Surrogate-model predictions

formula  space group  case  functional  complex binding energy for (N(O)-K(i))^{0} formed from N(O)^{-1} + K(i)^{+1} (energy released on pairing) [eV]
monoclinic ZrO2  P21/c  N on O's site next to interstitial K  ML-estimated HSE06  0.36